Within ML-HSE06, Rb$_{4}$InHf$_{2}$SnTaO$_{12}$ in P3m1 is found to have a predicted VBM–CBM gap of 4.76 eV.